Machine-learning estimates, not calculations

With surrogate HSE06 hybrid DFT, we obtain for the C–In complex (CZr–InZr) in ordered Hf0.5Zr0.5O2 (Pc, #7) (compositionally ordered alloy) (remark: shallow levels aren't counted) a (+1/0) defect level above the top of the valence band of 0.9 eV.